compound  space group  case  functional  remark  result
HfSeO$_4$  P-4m2, #115  -  ML-r2SCAN meta-GGA  -  high-frequency relative permittivity 4.0
ZrSe$_3$(001) grown on BaSnO$_3$(100)  -  -  ML-r2SCAN+rVV10 with HSE06 band edges  -  valence band offset ΔE$_v$ (positive if lower in BaSnO$_3$) 0.5 eV
KNpP$_2$S$_6$(10-1) slab  P2$_1$, #4  -  ML-r2SCAN+rVV10  -  surface energy σ 0.3 J/m²
C16H15AgClN3  P-1  -  ML-r2SCAN+rVV10  -  average electron effective mass 6 m0
TmMnAl(121) slab  Imma, #74  -  ML-r2SCAN meta-GGA  -  E$_{vac}$ − E$_F$ 3.7 eV
TlPb$_2$Mg$_2$V$_3$O$_{12}$  I4$_1$/acd, #142  -  ML-r2SCAN+U  without LO-TO splitting  highest optical phonon frequency at Γ 910 cm-1
amorphous Ge$_{10}$Sb$_6$Te$_{72}$Se$_{12}$  -  -  ML-r2SCAN+D3  a learned potential made the glass  ΔE$_f$ 0.0 eV/atom
SrPd(CO$_3$)$_2$(10-14) slab  R-3, #148  from the bulk band edges  ML-HSE06 hybrid DFT  -  ionisation energy 6.8 eV
BAs(001)/Ti$_2$In$_5$ interface  -  -  ML-r2SCAN meta-GGA  -  specific interfacial energy 0.8 J/m²
a-Al$_2$O$_3$ with a Pb$_3$Ba metal gate, with 4.5 O/nm² at the interface  -  -  ML-r2SCAN meta-GGA  a learned potential made the glass  ideal work of separation with unrelaxed surfaces 2.2 J/m²
Zr3AuC4  R-3m  (0001) surface  ML-r2SCAN+rVV10  -  surface energy σ 1.2 J/m²
amorphous 44.9Ta$_2$O$_5$·30.4PbO·24.6GeO$_2$  -  -  ML-r2SCAN with HSE06's shift  a learned potential made the glass; this method failed a lab check  estimated Tauc bandgap E$_g$ 4.5 eV
Li$_2$LuSiN$_3$  C2/m, #12  -  ML-r2SCAN meta-GGA  without LO-TO splitting  highest optical phonon frequency at Γ 923 cm-1
ScAl7As  P4/nmm  -  ML-r2SCAN meta-GGA  -  incompressibility 83 GPa
a-ZrO$_2$ with a Bi$_3$Cr metal gate  -  -  ML-r2SCAN meta-GGA  a learned potential made the glass  ideal work of separation with unrelaxed surfaces 0.3 J/m²
InSb$_2$S$_4$Cl  C2/m, #12  Al$_\text{Sb}$ defect, optimal growth conditions for forming the defect  ML-r2SCAN+rVV10 with HSE06 band edges  further charges may be stable  formation energy for E$_F$ in the middle of the band gap 1.1 eV